non-crystalline Ti0.97Hf0.03O0.301N1.133 by ML-r2SCAN+rVV10 (remark: a learned potential made the glass) → average cation coordination 5.3
non-crystalline 51.3SiO2-18.6B2O3-20.5TiO2-9.6Bi2O3 (mol%) by ML-r2SCAN+rVV10 (remark: a learned potential made the glass) → average cation coordination 4.0
non-crystalline 38CaO-33SiO2-29MgO (mol%) by ML-r2SCAN+rVV10 (remark: a learned potential made the glass) → average cation coordination 5.0
amorphous W43Zr39Si18 oxynitride with 43% N by ML-r2SCAN+rVV10 (remark: a learned potential made the glass) → average cation coordination 5.3
non-crystalline 30Al2O3-34.3TiO2-12.9Sc2O3-22.9ZrO2 (mol%) by ML-r2SCAN+rVV10 (remark: a learned potential made the glass) → average cation coordination 5.4
amorphous Bi58Nb24Si18 oxide by ML-r2SCAN+rVV10 (remark: a learned potential made the glass) → average cation coordination 5.3
non-crystalline 65.8GeO2-13.7Lu2O3-10.6La2O3-9.9ZrO2 (mol%) by ML-r2SCAN+rVV10 (remark: a learned potential made the glass) → average cation coordination 5.4
non-crystalline 85.2Al2O3-9.3SiO2-5.6ZrO2 (mol%) by ML-r2SCAN+rVV10 (remark: a learned potential made the glass) → average cation coordination 4.6
amorphous Ta39Ti24Bi20La17 oxide by ML-r2SCAN+rVV10 (remark: a learned potential made the glass) → average cation coordination 6.0
non-crystalline Y0.77Sr0.17Ge0.06O0.578N0.578 by ML-r2SCAN+rVV10 (remark: a learned potential made the glass) → average cation coordination 5.2
non-crystalline 20.5Al2O3-37.3ZrO2-22.9HfO2-19.3SnO2 (mol%) by ML-r2SCAN+rVV10 (remark: a learned potential made the glass) → average cation coordination 5.8
amorphous Si71La15Zr14 oxide by ML-r2SCAN+rVV10 (remark: a learned potential made the glass) → average cation coordination 4.7
non-crystalline 66Ta2O5-18Nb2O5-16Al2O3 (mol%) by ML-r2SCAN+rVV10 (remark: a learned potential made the glass) → average cation coordination 5.4
non-crystalline 49.7SnO2-22.2HfO2-22.2MgO-5.8Y2O3 (mol%) by ML-r2SCAN+rVV10 (remark: a learned potential made the glass) → average cation coordination 5.9
non-crystalline Te0.9Nb0.1O0.781N0.846 by ML-r2SCAN+rVV10 (remark: a learned potential made the glass) → average cation coordination 4.5
non-crystalline 75MgO-25TiO2 (mol%) by ML-r2SCAN+rVV10 (remark: a learned potential made the glass) → average cation coordination 5.1